Values estimated by a neural network for materials that may not exist (not first-principles results)

| Compound | Space group | Theory | ρλ along the most favorable axis [×10⁻¹⁶ Ω m²] |
|---|---|---|---|
| AuBaN2 | Cmcm | ML-r2SCAN meta-GGA | 12.4 |